{"compound": "monoclinic VNbTe3", "space_group": "Cm", "method": "ML-r²SCAN+D4", "bulk elastic modulus [GPa]": 45.0}
{"compound": "LuPO4(110) (I41/amd)/HgCdO2(100) (C2/m) heterojunction", "method": "ML-r²SCAN+rVV10 with HSE06 band edges", "valence band offset of LuPO4 with respect to HgCdO2 [eV]": -1.59}
{"compound": "β-Sc2O3/β-Al0.75Ga1.25O3 on β-Ga2O3(001)", "method": "an ML model of a dielectric-dependent hybrid+SOC", "remark": "this method failed a lab check", "valence band offset of β-Sc2O3 with respect to β-Al0.75Ga1.25O3 [eV]": 0.05}
{"compound": "hexagonal LuCl2", "space_group": "P63/mmc", "method": "ML-r²SCAN+D4", "bulk elastic modulus [GPa]": 25.1}
{"compound": "Ti6TaAl5", "space_group": "Cmmm", "method": "ML-PBEsol+SOC", "intrinsic resistivity at 300 K [μΩ-cm]": 91}
{"compound": "orthorhombic Na3La2(GaO3)3", "space_group": "Amm2", "system": "(001) slab, from the bulk band edges", "method": "ML-HSE", "VBM depth below vacuum [eV]": 5.50}
{"compound": "InAlHfO5", "space_group": "P2/m", "system": "neutral Al vacancy, Al-rich", "method": "ML-r²SCAN", "formation energy [eV]": 12.48}
{"compound": "AgZr3Se6", "space_group": "P-31m", "system": "(10-12) surface", "method": "ML-r²SCAN", "work function φ [eV]": 4.76}